Estimates for ideal, clean interfaces

compound; method; remark; result
Cmce Ga(100) on P-6m2 NbN(10-11); surrogate r2SCAN+rVV10; -; work per unit area to separate the interface into two free surfaces 2.91 J/m²
film of Pmc2₁ ScAlN₂(100) [wurtzite (11-20)] on P3̄1m PbSb₂O₆(101̄1); surrogate r2SCAN+rVV10; -; work per unit area to separate the interface into two free surfaces 1.76 J/m²
film of RuAl(110) on Ta₂C(011̄1); surrogate r2SCAN+rVV10; this method has passed no lab check, and failed one on pairs that react; reversible work per unit area to separate the interface into two free surfaces 4.34 J/m²
film of F4̄3m BP(110) on Fm3̄m Rb₂Se(110); surrogate r2SCAN+rVV10; -; work per unit area to separate the interface into two free surfaces 0.64 J/m²
film of F4̄3m VFeSb(110) on Pna2₁ BiInO₃(010); surrogate r2SCAN+rVV10; -; work per unit area to separate the interface into two free surfaces 2.58 J/m²
film of Fd3̄m Bi₂Ir₂O₇(110) on C2/m SrBi₂O₄(100); surrogate r2SCAN+rVV10; this method failed a lab check: work of separation; work per unit area to separate the interface into two free surfaces 0.62 J/m²
film of Fm3̄m LaS(100) on P4mm BaTiO₃(100); surrogate r2SCAN+rVV10; this method failed a lab check: work of separation; work per unit area to separate the interface into two free surfaces 2.84 J/m²
film of R3̄m TlBiTe₂(101̄4) on F4̄3m GaSb(110); surrogate r2SCAN+rVV10; -; work per unit area to separate the interface into two free surfaces 0.64 J/m²
film of I4/m Hf₅Te₄(100) on R3̄c NdAlO₃(101̄4); surrogate r2SCAN+rVV10; this method failed a lab check: work of separation; work per unit area to separate the interface into two free surfaces 0.9 J/m²
film of Pm3̄m LaCd(100) on P6₃/mmc LaSeF(101̄2); surrogate r2SCAN+rVV10; this method failed a lab check: work of separation; work per unit area to separate the interface into two free surfaces 1.5 J/m²
TiN(001) on Li2O(111) (antifluorite structure); surrogate r2SCAN+rVV10; this method failed a lab check: a work of adhesion's change between two substrates; reversible work per unit area to separate the interface into two free surfaces 0.86 J/m²
film of I4₁/a CaWO₄(101) on P3̄m1 MgO₂H₂(0001); surrogate r2SCAN+rVV10; -; work per unit area to separate the interface into two free surfaces 0.67 J/m²
film of Fd3̄m LiGa(100) on P6₃/mmc Ho(0001); surrogate r2SCAN+rVV10; -; work per unit area to separate the interface into two free surfaces 2.24 J/m²
film of P6/mmm YCo₅(101̄0) on P6₃/mmc Ho(0001); surrogate r2SCAN+rVV10; -; work per unit area to separate the interface into two free surfaces 4.07 J/m²
film of I4̄ Ni₃P(100) on Pbcn FeAl₃Si₂(001); surrogate r2SCAN+rVV10; -; work per unit area to separate the interface into two free surfaces 3.87 J/m²
film of Cmcm HfTe₅(010) on F4̄3m GaP(111)B; surrogate r2SCAN+rVV10; this method failed a lab check: work of separation; work per unit area to separate the interface into two free surfaces 0.33 J/m²
film of P4/mmm TaRu(110) on P6₂22 TaGe₂(0001); surrogate r2SCAN+rVV10; -; work per unit area to separate the interface into two free surfaces 4.08 J/m²
R-3m Pt2Te3(0001) on Fm-3m Cu(110); surrogate r2SCAN+rVV10; -; work per unit area to separate the interface into two free surfaces 1.4 J/m²
film of R3̄c Fe₂O₃(101̄1) on R3̄m BaGeF₆(011̄2); surrogate r2SCAN+rVV10; -; work per unit area to separate the interface into two free surfaces 0.61 J/m²
film of Pm3̄m LiTl(111) on P2₁/c MoO₂(010); surrogate r2SCAN+rVV10; -; work per unit area to separate the interface into two free surfaces 1.36 J/m²
film of Cmcm YGe(010) on P6₃/mcm Sc₅Si₃(101̄0); surrogate r2SCAN+rVV10; -; work per unit area to separate the interface into two free surfaces 2.18 J/m²
Fe(110) on Ta-ended Ta2B(001) (CuAl2 structure); surrogate r2SCAN+rVV10; this method has passed no lab check, and failed one on pairs that react; reversible work per unit area to separate the interface into two free surfaces 5.15 J/m²
R-3m Pt3Te4(0001) on R-3m Al4C3(0001); surrogate r2SCAN+rVV10; this method failed a lab check: work of separation; work per unit area to separate the interface into two free surfaces 0.49 J/m²
film of Li(110) on MoSi-terminated Mo₃Si(001); surrogate r2SCAN+rVV10; this method has passed no lab check, and failed one on pairs that react; reversible work per unit area to separate the interface into two free surfaces 2.12 J/m²